ML-HSE06 gives SrSn2N2 (R-3m) an estimated bandgap of 1.69 eV.
ML-r2SCAN gives Na8Np2Pb4WO18 (P2_1/c, #14) an ε∞ (r2SCAN) of 4.54.
ML-r2SCAN+rVV10 gives YAg2Ge2SbTe6 (Pmc2_1, #26) an effective mass of holes of 0.44 mₑ.
ML-HSE06 predicts that an iron dopant on a zinc site (Fe(Zn)) in zinc sulfide (P6_3mc, #186) (remark: further charges may be stable) has an acceptor ionization energy (0/-) of 3.03 eV.
ML-r2SCAN+rVV10 gives InNiMg (P-3m1) a bulk elastic modulus of 85 GPa.
ML-r2SCAN predicts that a neutral vacancy on the bismuth sublattice (V(Bi)) in La21Mn8C12Bi7 (Fm-3m, #225) (under bismuth-rich conditions) has a formation enthalpy of 3.38 eV.
ML-HSE06 predicts that a lithium dopant on a beryllium site (Li(Be)) in ZnBeSi2N4 (I-4, #82) (remark: further charges may be stable) has an acceptor ionization energy (0/-) of 0.63 eV.
ML-r2SCAN gives MgZn2S3 (Cmc2_1, #36) an electronic dielectric constant of 4.76.